# Neural-network predictions (not simulated directly)

When Ti3Ni2Co (space group P4/mmm) is calculated with ML-DFT-r2SCAN, the interband contribution to ε2 at 1 eV is 27.
We ran ML-DFT-r2SCAN on Sc₆Mg₂₃Ge (space group Fm3̄m) and found that its interband contribution to ε2 at 1.5 eV is 29.